Machine-learning estimates, not calculations

c-indium oxide, pair made of a Zn-on-In substitution and an interstitial Cr atom (Zn_In–Cr_i) by ML-predicted HSE06 -> pair binding energy (Zn_In[0] + Cr_i[+3] → (Zn_In-Cr_i)[+3], positive means attraction) 1.42 eV
sapphire (alumina), pair made of a Sc-on-Al substitution and a Zr-on-Al substitution (Sc_Al–Zr_Al) by ML-estimated HSE06 -> pair binding energy (Sc_Al[0] + Zr_Al[0] → (Sc_Al-Zr_Al)[0], positive means attraction) 0.42 eV
GaAs (F-43m), Bi migration by the interstitial mechanism, zinc-blende, charge -1 by estimated HSE06 -> migration barrier 1.03 eV
m-zirconia, pair made of a Be-on-Zr substitution and an interstitial N atom (Be_Zr–N_i) by ML-estimated HSE06 -> pair binding energy (Be_Zr[0] + N_i[+3] → (Be_Zr-N_i)[+3], positive means attraction) 3.16 eV
polar orthorhombic hafnium oxide (#29), pair made of a Lu-on-Hf substitution and a Te-on-O substitution (Lu_Hf–Te_O) by ML-predicted HSE06 -> pair binding energy (neutral defects, positive means attraction) 1.65 eV
AlN (P63mc), vanadium migration by the interstitial mechanism, wurtzite, charge +3 by estimated r2SCAN -> migration barrier 2.1 eV
hexagonal lanthanum oxide, diffusion of interstitial Zr, net charge +4 by ML-predicted r2SCAN -> migration barrier 1.82 eV
4H-silicon carbide, pair made of an O-on-C substitution and an interstitial K atom (O_C–K_i) by estimated HSE06 -> pair binding energy (O_C[0] + K_i[+1] + 2 e⁻ → (O_C-K_i)[-1], positive means attraction) 1.04 eV